Estimates for ideal, clean interfaces

{"formula": "hexagonal AuSn(10-10) on an orthorhombic Ni2Si(101) substrate", "xc": "surrogate r2SCAN+rVV10", "interfacial work of separation [J/m2]": 2.05}
{"formula": "trigonal Cs2PtC2(11-20) on an α-GaGeTe(0001) substrate", "xc": "surrogate r2SCAN+rVV10", "interfacial work of separation [J/m2]": 0.39}